Neither calculated nor measured, every value below is a machine-learned model's estimate of what the named method would find. Some random noise has been added.

The estimated HSE value of the pair binding energy (energy of the isolated neutral defects minus that of the neutral pair) for the nearest-neighbour pair of a vacancy on the Mo sublattice and one Co atom in place of a host Mo atom in MoSe2 monolayer is about 1.25 eV.
The table lists the estimated HSE pairing energy (> 0 is attractive) for neutral defects for Ti on Hf's site next to interstitial Mn in HfO2 (Pca21) as 1.9 eV.
System: aluminum at the gallium position paired with a hafnium interstitial defect (Al_{Ga}–Hfᵢ) in zinc-blende gallium phosphide; functional: estimated HSE; complex binding energy (isolated defects minus complex) for neutral defects: 0.23 eV.
Next is a complex of one Zn atom adsorbed on the sheet and substitutional vanadium on the Mo site at nearest-neighbour separation in MoS2 monolayer, where estimated HSE puts the pair dissociation energy (energy needed to split the neutral pair into isolated neutral defects) at 1.8 eV.
